ML-r2SCAN predicts that amorphous Mg49Te26Se25 (at.%) (remark: a learned potential made the glass) has a low-frequency dielectric constant of 12.3.

ML-r2SCAN gives amorphous (Ta2O5)0.91(Sc2O3)0.09 (remark: a learned potential made the glass) a low-frequency dielectric constant of 18.8.

ML-r2SCAN gives amorphous Hf69Nb15La8Al8 oxide (remark: a learned potential made the glass) a low-frequency dielectric constant of 19.6.

ML-r2SCAN gives amorphous (P2O5)0.389(SrO)0.458(HfO2)0.153 (remark: a learned potential made the glass) a low-frequency dielectric constant of 8.1.

ML-r2SCAN gives amorphous (Y2O3)0.51(B2O3)0.49 (remark: a learned potential made the glass) a low-frequency dielectric constant of 11.8.

ML-r2SCAN gives amorphous Ge31As25S44 (at.%) (remark: a learned potential made the glass) a low-frequency dielectric constant of 11.6.

ML-r2SCAN gives amorphous As18Te31Se51 (at.%) (remark: a learned potential made the glass) a low-frequency dielectric constant of 18.2.

ML-r2SCAN predicts that amorphous Si85Rb15 oxide (remark: a learned potential made the glass) has a low-frequency dielectric constant of 4.89.

ML-r2SCAN gives amorphous Ge55Ti28Mg17 oxide (remark: a learned potential made the glass) a low-frequency dielectric constant of 11.0.

ML-r2SCAN predicts that amorphous (Ta2O5)0.63(Bi2O3)0.37 (remark: a learned potential made the glass) has a low-frequency dielectric constant of 23.9.

ML-r2SCAN predicts that amorphous Ge57Mo37P6 oxide (remark: a learned potential made the glass) has a low-frequency dielectric constant of 7.27.

ML-r2SCAN gives amorphous Al82Si15Ti3 oxide (remark: a learned potential made the glass) a low-frequency dielectric constant of 8.1.

ML-r2SCAN gives amorphous (In2O3)0.316(ZnO)0.447(SnO2)0.237 (remark: a learned potential made the glass) a low-frequency dielectric constant of 15.3.

ML-r2SCAN gives amorphous (HfO2)0.768(SiO2)0.179(Al2O3)0.053 (remark: a learned potential made the glass) a low-frequency dielectric constant of 14.7.

ML-r2SCAN gives amorphous Si86Al14 oxynitride with 50% N (remark: a learned potential made the glass) a low-frequency dielectric constant of 6.76.

ML-r2SCAN predicts that amorphous Si0.71Lu0.29O1.067N0.525 (remark: a learned potential made the glass) has a low-frequency dielectric constant of 8.8.

ML-r2SCAN predicts that amorphous Ge57In20Se23 (remark: a learned potential made the glass) has a low-frequency dielectric constant of 26.3.

ML-r2SCAN predicts that amorphous Si0.84Ba0.06Al0.05B0.05O1.375N0.344 (remark: a learned potential made the glass) has a low-frequency dielectric constant of 5.49.

ML-r2SCAN gives amorphous Al0.76Si0.24O1.138N0.321 (remark: a learned potential made the glass) a low-frequency dielectric constant of 8.3.

ML-r2SCAN predicts that amorphous Si0.69Li0.22B0.09O0.5N0.75 (remark: a learned potential made the glass) has a low-frequency dielectric constant of 7.18.

ML-r2SCAN gives amorphous (MgO)0.571(Ga2O3)0.271(In2O3)0.157 (remark: a learned potential made the glass) a low-frequency dielectric constant of 12.1.

ML-r2SCAN gives amorphous Ta68Hf23Y9 oxide (remark: a learned potential made the glass) a low-frequency dielectric constant of 18.5.

ML-r2SCAN predicts that amorphous (Nb2O5)0.52(Al2O3)0.21(La2O3)0.17(Bi2O3)0.1 (remark: a learned potential made the glass) has a low-frequency dielectric constant of 20.7.

ML-r2SCAN predicts that amorphous (In2O3)0.607(HfO2)0.361(Ga2O3)0.033 (remark: a learned potential made the glass) has a low-frequency dielectric constant of 17.0.

ML-r2SCAN predicts that amorphous (In2O3)0.419(ZnO)0.529(P2O5)0.051 (remark: a learned potential made the glass) has a low-frequency dielectric constant of 14.4.

ML-r2SCAN gives amorphous W0.79Al0.15Si0.06O1.086N1.086 (remark: a learned potential made the glass) a low-frequency dielectric constant of 16.0.

ML-r2SCAN gives amorphous Lu77Cr23 oxide (remark: a learned potential made the glass) a low-frequency dielectric constant of 15.9.

ML-r2SCAN predicts that amorphous Sn38Hf19S43 (at.%) (remark: a learned potential made the glass) has a low-frequency dielectric constant of 24.6.

ML-r2SCAN predicts that amorphous Ge46Sn5As49 (remark: a learned potential made the glass) has a low-frequency dielectric constant of 22.9.

ML-r2SCAN gives amorphous (Al2O3)0.361(SrO)0.463(SiO2)0.177 (remark: a learned potential made the glass) a low-frequency dielectric constant of 9.2.

ML-r2SCAN predicts that amorphous Ge40Si36W20Mg4 oxide (remark: a learned potential made the glass) has a low-frequency dielectric constant of 5.70.

ML-r2SCAN gives amorphous Ge49Te20S31 (at.%) (remark: a learned potential made the glass) a low-frequency dielectric constant of 23.2.